ML estimates for possibly hypothetical materials (not first-principles results)

When cubic BaF2(110) with a rhombohedral Sb(0001) overlayer is calculated with ML-r²SCAN+rVV10 with HSE06 band edges (remark: this method failed a lab check), the electron injection barrier is 4.57 eV.
When dilute-limit Bi incorporation in bcc W is calculated with ML-r²SCAN, the impurity solution energy relative to its pure element is 3.99 eV.
We ran ML-r²SCAN on a (100)-oriented surface of In5AuLa in P4/mmm and found that its surface energy σ is 0.66 J m⁻².
We ran ML-r²SCAN+U+rVV10 on SH4CuAsO4·H2O in P2_1/c and found that its estimated electronic band gap is 2.16 eV.
We ran ML-r²SCAN on PdSi deposited on AlN(0001) and found that its interfacial energy is 1.74 J m⁻².
When Ti2Pd3 deposited on InP(001) is calculated with ML-r²SCAN, the interfacial energy is -0.01 J m⁻².
When a neutral Y vacancy defect (Vac_Y) in BeYSi in I4_1md (at the Y-rich extreme) is calculated with ML-r²SCAN, the E_f is 4.62 eV.
We ran an ML model of a dielectric-dependent hybrid + SOC on the interface of β-Al1.25In0.25Ga0.5O3 with β-(Al0.625Ga0.375)2O3, (−201) orientation, at the in-plane lattice constant of β-Al0.25Ga1.75O3 (remark: this method failed a lab check) and found that its conduction band lineup (β-Al1.25Ga0.75O3 measured from β-Al1.25In0.25Ga0.5O3) is 0.26 eV.